Surrogate-model predictions

4H-SiC in P63mc, vacant Si site paired with a K_i interstitial | estimated HSE06 | binding energy with pair and constituents neutral: 3.84 eV